Crystal & Symmetry & Case & Theory & Remark & Result \\
\hline
F-43m GaP(111)B on I4/mmm Ba2ZnN2(001) & - & - & ML-r2SCAN+rVV10 with HSE06 band edges & - & barrier height for holes going from GaP to Ba2ZnN2 -0.04 eV \\
amorphous Si72Y16La12 oxynitride with 83% N & - & - & ML-r2SCAN+rVV10 & a learned potential made the glass & formation energy -1.63 eV atom⁻¹ \\
tetragonal Zr2Pd9Y & P4/mmm, tetragonal & - & ML-DFT (r2SCAN) & - & K0 169 GPa \\
Mo2Rh & I4/mcm & (312) surface & ML-DFT (r2SCAN) & - & specific surface energy 2.80 J/m² \\
As & R-3m & dilute Co solute & ML-r2SCAN+rVV10 & - & solution energy relative to the elemental solute 0.95 eV \\
LiYP2O7 & P21/m & - & ML-DFT (r2SCAN) & - & effective hole mass 6.0 mₑ \\
monoclinic Zn2I5F & Cm, monoclinic & - & ML-r2SCANh & - & high-frequency dielectric constant 3.92 \\
TiN(110) (rock salt structure)–Nb(110) interface & - & - & ML-r2SCAN+rVV10 & this method failed a lab check & ideal work of separation 3.90 J/m² \\
(Al,Ba)Ox-inserted amorphous SiO2/HfO2 (inserted cations: 50% Al, 50% Ba) & - & - & ML-DFT (r2SCAN) & a learned potential made the glass; this method failed a lab check; the HfO2 is largely crystalline & shift in threshold voltage -0.737 V \\
rhombohedral Ba2PtInO6 & R-3m, rhombohedral & - & ML-DFT (r2SCAN) & - & G-modulus 46.4 GPa \\
amorphous Si58Sr42 oxide & - & - & ML-r2SCAN+rVV10 & a learned potential made the glass & density (d) 3.42 g/cm³ \\
hexagonal Zr & P6/mmm, hexagonal & isolated Ru solute atom & ML-DFT (r2SCAN) & - & solution energy relative to the elemental solute 0.29 eV \\